Surrogate-model predictions

Mn at a site normally held by Al immediately neighbouring the La_Al substitutional defect in corundum (Al2O3) was studied in ML-HSE06, where its fixed-charge binding energy for La_Al(0) + Mn_Al(-1) → La_Al–Mn_Al(-1) equals 0.16 eV. Interstitial F next to interstitial N in wurtzite GaN was studied in ML-estimated HSE06, where its energy gain upon F_i(-1) + N_i(0) → F_i–N_i(-1) equals 0.58 eV. The Al_Zr-S_O pair in monoclinic ZrO2 was studied in ML-estimated HSE06, where its binding energy when E_F lies at mid-gap equals 1.24 eV. The S_O-V_Zr pair in Hf0.5Zr0.5O2 in hafnia's polar orthorhombic form, with Hf and Zr in alternate (001) planes was studied in ML-estimated HSE06 (remark: shallow levels aren't counted), where its ε(+4/+2) referenced to the valence band edge equals 1.93 eV. The O interstitial with an interstitial Li atom as its nearest neighbour in rock-salt MgO was studied in ML-predicted HSE06 (remark: shallow levels aren't counted), where its +1/-1 level, VBM-referenced equals 3.95 eV. The In_Ga-Na_Ga complex in zinc-blende GaP (F-43m) was studied in ML-predicted HSE06, where its binding energy of the -2 complex equals -0.03 eV. Within surrogate HSE06, Mn migration by the interstitial mechanism in TiO2 (P42/mnm) (rutile, charge +2) is found to have a migration barrier of 1.1 eV. One Li atom in an interstitial position with one Cu atom in place of a host C atom as its nearest neighbour in diamond was studied in ML-HSE06, where its stabilization energy of the pair in Cu_C(-2) + Li_i(0) → Cu_C–Li_i(-2) equals 5.13 eV. W occupying one Al site directly beside the Ta_Al substitutional defect in rhombohedral LaAlO3 was studied in ML-HSE06, where its binding energy (positive if they attract) (Fermi level at mid-gap) equals -0.64 eV. Within surrogate HSE06, Hf on Sc's site next to interstitial Cr in cubic Sc2O3 (Ia-3) (remark: shallow levels aren't counted) is found to have a thermodynamic 0/-1 level above the valence band of 5.05 eV. Within estimated HSE06, W substituting for Al beside Hf substituting for Al in wurtzite AlN is found to have a fixed-charge binding energy for Hf_Al(+1) + W_Al(-1) → Hf_Al–W_Al(0) of 1.25 eV. Within estimated HSE06, a single Si atom replacing B next to a single Ba atom replacing B in cubic BN is found to have a charge-neutral pair binding energy of 4.42 eV. Ga on Ge's site next to Ga on Ge's site in alpha-quartz GeO2 (P3121) was studied in ML-HSE06, where its neutral-state association energy equals 0.9 eV. Within ML-predicted HSE06, the Zn_In substitutional defect as a nearest neighbour of Sr at a site normally held by In in zinc-blende InP (F-43m) is found to have a fixed-charge binding energy for Sr_In(-1) + Zn_In(-1) → Sr_In–Zn_In(-2) of -0.19 eV. Within surrogate HSE06, Ca on the Si sublattice immediately neighbouring a single Ca atom replacing Si in α-quartz SiO2 (remark: shallow levels aren't counted) is found to have a E(-3/-4) − E_VBM of 4.83 eV. An interstitial Na atom and interstitial N on neighbouring sites in diamond cubic Si (Fd-3m) was studied in estimated HSE06, where its E_B (neutral) equals 1.48 eV. Within ML-predicted HSE06, a nearest-neighbor pair of a Li atom at an interstitial site and interstitial Co in diamond-cubic Ge (Fd-3m) is found to have a binding energy in the neutral charge state of 0.02 eV. A nearest-neighbor pair of an extra, interstitial K atom and In at a Hf site in ferroelectric orthorhombic HfO2 was studied in estimated HSE06 (remark: shallow levels aren't counted), where its E(0/-2) − E_VBM equals 5.71 eV. The Sn_W-W_Se pair in 2H-WSe2 (P63/mmc) was studied in surrogate HSE06, where its binding energy for all-neutral constituents equals 0.08 eV. Within surrogate HSE06, a nearest-neighbor pair of a Si_Ga substitution and Na at a Ga site in β-Ga2O3 is found to have a binding energy for Na_Ga(-2) + Si_Ga(+1) → Na_Ga–Si_Ga(-1) of 0.99 eV. Ru on interstitial sites, q = +4 in LiTaO3 (rhombohedral) was studied in ML-predicted r2SCAN, where its migration barrier equals 2.96 eV. The nearest-neighbour pair of the H interstitial and the W-on-Si substitution in hafnon (HfSiO4) was studied in ML-estimated HSE06, where its binding energy (positive if they attract) (Fermi level at the conduction band's bottom) equals -0.28 eV. Ni migration by the interstitial mechanism in SrTiO3 (I4/mcm) (tetragonal, charge +3) was studied in ML-predicted r2SCAN, where its migration barrier equals 2.07 eV. Interstitial N diffusion in AlAs (F-43m) (zinc-blende, charge +1) was studied in ML-predicted r2SCAN, where its diffusion barrier equals 1.66 eV. Interstitial K adjacent to Al on the Ga sublattice in InGaZnO4 (P2/m) (an ordered alloy) was studied in ML-estimated HSE06, where its binding energy (positive if they attract) (between neutral defects) equals 0.07 eV. Al occupying one Ca site immediately neighbouring an interstitial Cr atom in alpha-CaF2 was studied in ML-HSE06 (remark: shallow levels aren't counted), where its transition level above valence band (+3/+2) equals 3.78 eV. Sr substituting Zn and migrating via a Zn vacancy carrying total charge -2 in wurtzite ZnO was studied in ML-r2SCAN, where its migration barrier equals 1.48 eV. The 1NN complex of one P atom in place of a host Si atom with a single Cr interstitial in β-Si3N4 (P63/m) was studied in ML-estimated HSE06, where its binding energy (positive if they attract) (Fermi level at mid-gap) equals 0.36 eV. Within ML-HSE06, P replacing Be complexed with interstitial vanadium in wurtzite BeO (P63mc) (remark: shallow levels aren't counted) is found to have an ε(4-/3-) − Ev of 9.13 eV. Within ML-HSE06, the Cr interstitial and the Y_Sn substitutional defect on neighbouring sites in litharge-type SnO is found to have a binding energy (attraction positive) for Y_Sn(+1) + Cr_i(0) → Y_Sn–Cr_i(+1) of 0.25 eV. A complex of a C interstitial and a Cr atom at an interstitial site in hexagonal La2O3 (P-3m1) was studied in ML-HSE06 (remark: shallow levels aren't counted), where its CBM-referenced depth of ε(+1/0) equals 2.06 eV. Within estimated HSE06, a complex of substitutional Zr on the In sublattice and an extra, interstitial Li atom in bixbyite In2O3 is found to have an energy lowering upon pairing, Zr_In(+1) + Li_i(+1) → Zr_In–Li_i(+2) of -0.35 eV.